A fitted model's guesses for known or invented materials (not simulated directly).

When SrZr0.75Sn0.25O3/SrTiO3 on SrHf0.75Ti0.25O3(001) is calculated with an ML model of a dielectric-dependent hybrid+SOC (remark: this method failed a lab check), the conduction band discontinuity ΔEc (positive if higher in SrTiO₃) is -2.09 eV.

When β-Ga2O3/β-Al1.25In0.5Ga0.25O3 on β-Al0.5In0.25Ga1.25O3(010) is calculated with an ML model of a dielectric-dependent hybrid+SOC (remark: this method failed a lab check), the conduction band discontinuity ΔEc (positive if higher in β-Al₁.₂₅In₀.₅Ga₀.₂₅O₃) is 0.43 eV.

We ran an ML model of a dielectric-dependent hybrid+SOC on the interface of BiGaO₃ with PbTiO₃, pseudomorphic on KTaO₃(001) (remark: this method failed a lab check) and found that its conduction band discontinuity ΔEc (positive if higher in PbTiO₃) is -0.38 eV.

When the interface of SrZrO₃ with SrZrₓTi₁₋ₓO₃ (x = 0.5), pseudomorphic on Ba₀.₅Sr₀.₅TiO₃(001) is calculated with an ML model of a dielectric-dependent hybrid+SOC (remark: this method failed a lab check), the conduction band discontinuity ΔEc (positive if higher in SrZr₀.₅Ti₀.₅O₃) is -1.02 eV.

We ran an ML model of a dielectric-dependent hybrid+SOC on the interface of KNbₓSb₁₋ₓO₃ (x = 0.25) with KₓNa₁₋ₓNbO₃ (x = 0.5), pseudomorphic on NdScO₃(001) (remark: this method failed a lab check) and found that its conduction band discontinuity ΔEc (positive if higher in K₀.₅Na₀.₅NbO₃) is 0.48 eV.

When SrHf0.25Ge0.75O3/AgNb0.75Sb0.25O3 on AgNb0.75Sb0.25O3(001) is calculated with an ML model of a dielectric-dependent hybrid+SOC (remark: this method failed a lab check), the conduction band discontinuity ΔEc (positive if higher in AgNb₀.₇₅Sb₀.₂₅O₃) is -1.44 eV.

When the interface of β-(AlₓIn₁₋ₓ)₂O₃ (x = 0.75) with β-(AlₓGa₁₋ₓ)₂O₃ (x = 0.75), pseudomorphic on β-Al₁.₂₅In₀.₂₅Ga₀.₅O₃(001) is calculated with an ML model of a dielectric-dependent hybrid+SOC (remark: this method failed a lab check), the conduction band discontinuity ΔEc (positive if higher in β-Al₁.₅Ga₀.₅O₃) is 0.52 eV.

When the interface of KNbO₃ with LaₓY₁₋ₓScO₃ (x = 0.5), pseudomorphic on BiScO₃(001) is calculated with an ML model of a dielectric-dependent hybrid+SOC (remark: this method failed a lab check), the conduction band discontinuity ΔEc (positive if higher in La₀.₅Y₀.₅ScO₃) is 3.19 eV.

When β-Al1.25Ga0.75O3/β-Ga2O3 on β-Ga2O3(001) is calculated with an ML model of a dielectric-dependent hybrid+SOC (remark: this method failed a lab check), the conduction band discontinuity ΔEc (positive if higher in β-Ga₂O₃) is -1.10 eV.

We ran an ML model of a dielectric-dependent hybrid+SOC on β-AlGaO3/β-Al1.5In0.25Ga0.25O3 on β-Al0.25In0.25Ga1.5O3(010) (remark: this method failed a lab check) and found that its conduction band discontinuity ΔEc (positive if higher in β-Al₁.₅In₀.₂₅Ga₀.₂₅O₃) is -0.09 eV.

When the interface of BaSnₓGe₁₋ₓO₃ (x = 0.75) with BaTiO₃, pseudomorphic on LaGaO₃(001) is calculated with an ML model of a dielectric-dependent hybrid+SOC (remark: this method failed a lab check), the conduction band discontinuity ΔEc (positive if higher in BaTiO₃) is 0.99 eV.

We ran an ML model of a dielectric-dependent hybrid+SOC on β-Al1.25Ga0.75O3/β-Al0.75In0.25GaO3 on β-AlGaO3(010) (remark: this method failed a lab check) and found that its conduction band discontinuity ΔEc (positive if higher in β-Al₀.₇₅In₀.₂₅GaO₃) is -0.89 eV.

When the interface of β-(AlₓGa₁₋ₓ)₂O₃ (x = 0.75) with β-AlInₓGa₁₋ₓO₃ (x = 0.25), pseudomorphic on β-Al₀.₅Ga₁.₅O₃(2̄01) is calculated with an ML model of a dielectric-dependent hybrid+SOC (remark: this method failed a lab check), the conduction band discontinuity ΔEc (positive if higher in β-AlIn₀.₂₅Ga₀.₇₅O₃) is -0.62 eV.

When the interface of LaAlₓY₁₋ₓO₃ (x = 0.5) with KTaₓNb₁₋ₓO₃ (x = 0.25), pseudomorphic on PrScO₃(001) is calculated with an ML model of a dielectric-dependent hybrid+SOC (remark: this method failed a lab check), the conduction band discontinuity ΔEc (positive if higher in KTa₀.₂₅Nb₀.₇₅O₃) is -3.55 eV.

We ran an ML model of a dielectric-dependent hybrid+SOC on PbZr0.25Ti0.75O3/BaSn0.25Ti0.75O3 on SrTiO3(001) (remark: this method failed a lab check) and found that its conduction band discontinuity ΔEc (positive if higher in BaSn₀.₂₅Ti₀.₇₅O₃) is 0.04 eV.

When the interface of SrSnO₃ with BaZrO₃, pseudomorphic on SrTiO₃(001) is calculated with an ML model of a dielectric-dependent hybrid+SOC (remark: this method failed a lab check), the conduction band discontinuity ΔEc (positive if higher in BaZrO₃) is 0.96 eV.

When AgNbO3/Sr0.5Pb0.5HfO3 on KTaO3(001) is calculated with an ML model of a dielectric-dependent hybrid+SOC (remark: this method failed a lab check), the conduction band discontinuity ΔEc (positive if higher in Sr₀.₅Pb₀.₅HfO₃) is 1.71 eV.

When β-Al0.5In0.25Ga1.25O3/β-AlIn0.25Ga0.75O3 on β-Al0.75Ga1.25O3(001) is calculated with an ML model of a dielectric-dependent hybrid+SOC (remark: this method failed a lab check), the conduction band discontinuity ΔEc (positive if higher in β-AlIn₀.₂₅Ga₀.₇₅O₃) is 0.36 eV.

When the interface of KTaₓNb₁₋ₓO₃ (x = 0.5) with BaₓPb₁₋ₓTiO₃ (x = 0.5), pseudomorphic on LaGa₀.₅Sc₀.₅O₃(001) is calculated with an ML model of a dielectric-dependent hybrid+SOC (remark: this method failed a lab check), the conduction band discontinuity ΔEc (positive if higher in Ba₀.₅Pb₀.₅TiO₃) is 0.13 eV.

We ran an ML model of a dielectric-dependent hybrid+SOC on the interface of SrTiO₃ with KNbₓSb₁₋ₓO₃ (x = 0.75), pseudomorphic on SrTiO₃(001) (remark: this method failed a lab check) and found that its conduction band discontinuity ΔEc (positive if higher in KNb₀.₇₅Sb₀.₂₅O₃) is -0.65 eV.

We ran an ML model of a dielectric-dependent hybrid+SOC on the interface of β-Ga₂O₃ with β-AlₓIn₁₋ₓGaO₃ (x = 0.5), pseudomorphic on β-Al₀.₅Ga₁.₅O₃(2̄01) (remark: this method failed a lab check) and found that its conduction band discontinuity ΔEc (positive if higher in β-Al₀.₅In₀.₅GaO₃) is 0.04 eV.

We ran an ML model of a dielectric-dependent hybrid+SOC on the interface of KTaO₃ with Ba₀.₅Pb₀.₅Zr₀.₅Ge₀.₅O₃, pseudomorphic on NdScO₃(001) (remark: this method failed a lab check) and found that its conduction band discontinuity ΔEc (positive if higher in Ba₀.₅Pb₀.₅Zr₀.₅Ge₀.₅O₃) is 1.26 eV.

We ran an ML model of a dielectric-dependent hybrid+SOC on BiInO3/AgTa0.5Nb0.5O3 on PbSnO3(001) (remark: this method failed a lab check) and found that its conduction band discontinuity ΔEc (positive if higher in AgTa₀.₅Nb₀.₅O₃) is -0.80 eV.

When LaYO3/Ba0.5Pb0.5SnO3 on BiIn0.5Y0.5O3(001) is calculated with an ML model of a dielectric-dependent hybrid+SOC (remark: this method failed a lab check), the conduction band discontinuity ΔEc (positive if higher in Ba₀.₅Pb₀.₅SnO₃) is -3.94 eV.

When the interface of β-(InₓGa₁₋ₓ)₂O₃ (x = 0.125) with β-(AlₓGa₁₋ₓ)₂O₃ (x = 0.375), pseudomorphic on β-Al₀.₇₅Ga₁.₂₅O₃(2̄01) is calculated with an ML model of a dielectric-dependent hybrid+SOC (remark: this method failed a lab check), the conduction band discontinuity ΔEc (positive if higher in β-Al₀.₇₅Ga₁.₂₅O₃) is 0.70 eV.

We ran an ML model of a dielectric-dependent hybrid+SOC on the interface of NaNbO₃ with SrZrO₃, pseudomorphic on PrScO₃(001) (remark: this method failed a lab check) and found that its conduction band discontinuity ΔEc (positive if higher in SrZrO₃) is 2.19 eV.

We ran an ML model of a dielectric-dependent hybrid+SOC on the interface of PbTiO₃ with LaAlₓLu₁₋ₓO₃ (x = 0.25), pseudomorphic on NdGaO₃(001) (remark: this method failed a lab check) and found that its conduction band discontinuity ΔEc (positive if higher in LaAl₀.₂₅Lu₀.₇₅O₃) is 3.45 eV.

We ran an ML model of a dielectric-dependent hybrid+SOC on the interface of LaAlₓLu₁₋ₓO₃ (x = 0.5) with CaHfO₃, pseudomorphic on BaSnO₃(001) (remark: this method failed a lab check) and found that its conduction band discontinuity ΔEc (positive if higher in CaHfO₃) is -0.46 eV.

We ran an ML model of a dielectric-dependent hybrid+SOC on the interface of BaTiO₃ with BaₓSr₁₋ₓTiO₃ (x = 0.5), pseudomorphic on Sr₀.₅Pb₀.₅Zr₀.₂₅Sn₀.₇₅O₃(001) (remark: this method failed a lab check) and found that its conduction band discontinuity ΔEc (positive if higher in Ba₀.₅Sr₀.₅TiO₃) is 0.05 eV.

We ran an ML model of a dielectric-dependent hybrid+SOC on the interface of β-Al₀.₂₅In₀.₂₅Ga₁.₅O₃ with β-(AlₓGa₁₋ₓ)₂O₃ (x = 0.75), pseudomorphic on β-Al₁.₂₅In₀.₅Ga₀.₂₅O₃(001) (remark: this method failed a lab check) and found that its conduction band discontinuity ΔEc (positive if higher in β-Al₁.₅Ga₀.₅O₃) is 1.22 eV.

We ran an ML model of a dielectric-dependent hybrid+SOC on the interface of Ba₀.₅Sr₀.₅Zr₀.₂₅Ti₀.₇₅O₃ with CaHfO₃, pseudomorphic on SrTiO₃(001) (remark: this method failed a lab check) and found that its conduction band discontinuity ΔEc (positive if higher in CaHfO₃) is 2.75 eV.

We ran an ML model of a dielectric-dependent hybrid+SOC on the interface of BaₓPb₁₋ₓTiO₃ (x = 0.5) with BaTiO₃, pseudomorphic on KTa₀.₂₅Nb₀.₇₅O₃(001) (remark: this method failed a lab check) and found that its conduction band discontinuity ΔEc (positive if higher in BaTiO₃) is 0.03 eV.